Neural-network predictions (not first-principles results).

1. amorphous Zr0.44Nb0.35Hf0.21O2.175: ML-DFT-r2SCAN (remark: a learned potential made the glass) total dielectric constant (electronic + ionic) 22.4
2. tetragonal CuGaS2 (101)/tetragonal CuGaSe2 (110) interface: ML-r2SCAN+rVV10 with HSE06 band edges valence band offset of CuGaS2 with respect to CuGaSe2 -0.33 eV
3. Na2BaO2 (space group P-1): ML-r2SCAN+rVV10 predicted energy band gap 2.93 eV
4. amorphous Al49Si34Y17 oxynitride with 20% N: ML-DFT-HSE06 (remark: a learned potential made the glass) predicted band gap including tail states 4.52 eV
5. Ti6SiSb2 (space group P-62m): ML-DFT-r2SCAN plasma energy 1.54 eV
6. Co (0001)/monolayer HfSe2: ML-r2SCAN+rVV10 with HSE06 band edges (remark: this method failed a lab check) barrier height ΦBn 0.20 eV
7. Sn (100)/monolayer BiOBr: ML-r2SCAN+rVV10 with HSE06 band edges (remark: this method failed a lab check) barrier height ΦBn -0.33 eV
8. PdAg2Au (space group I4/mmm): ML-DFT-r2SCAN predicted energy band gap 0.00 eV
9. aluminum containing dissolved gallium at 550 kelvin: ML-DFT-r2SCAN ΔG_seg at grain boundaries -0.23 eV
10. CeThO4 (space group P31c): ML-DFT-HSE06 electronic dielectric constant 5.19
11. SrMgCuCl6 (space group P21/c): ML-r2SCAN+U+rVV10 hole mass 10.9 m_e
12. ZrZnAl2 (102) surface (space group P4/mmm): ML-RPBE ΔE_S (RPBE) -2.15 eV